Output of a DFT surrogate (not calculations).

| formula | symmetry | case | functional | remark | result |
|---|---|---|---|---|---|
| BaTi0.75Ge0.25O3/lanthanum scandate heterostructure on Sr0.5Pb0.5Hf0.5Ti0.5O3(001) | - | - | an ML model of a dielectric-dependent hybrid + SOC | this method failed a lab check | CBO (LaScO3 relative to BaTi0.75Ge0.25O3) 2.8 eV |
| monoclinic (H3C)Cl·H2C | P21/c | - | ML-r2SCAN+rVV10 | - | CBM effective mass 1.3 m₀ |
| vanadium diselenide/bismuth oxybromide monolayer contact | - | - | ML-r2SCAN+rVV10 | - | energy per unit area to separate the interface into unrelaxed slabs 0.2 J/m^2 |
| monoclinic CdN29Pm29S | C2/m | (201) surface | ML-DFT (r2SCAN) | 4f levels left out | ionisation energy 3.2 eV |